Q: What does ML-r²SCAN give for Sr11Sb4Te5 (Cc) (remark: without LO-TO splitting)?
A: The highest zone-center phonon is 162 cm-1.

Task: estimate the ML-r2SCAN+U result for CoPdCuF6 (C2/c) (remark: without LO-TO splitting).
Answer: highest zone-center phonon 501 cm-1